Surrogate-model predictions

When a complex of a H atom at an interstitial site and an extra, interstitial Si atom in diamond cubic Si (space group Fd-3m) is calculated with surrogate HSE06, the binding energy (positive if they attract) (between neutral defects) is 2.33 eV.

We ran surrogate HSE06 on a nearest-neighbor pair of interstitial H and Hf replacing a C atom in 4H-SiC (space group P63mc) and found that its binding energy (positive if they attract) (Hf_C(+2) + H_i(+1) → Hf_C–H_i(+3)) is 0.38 eV.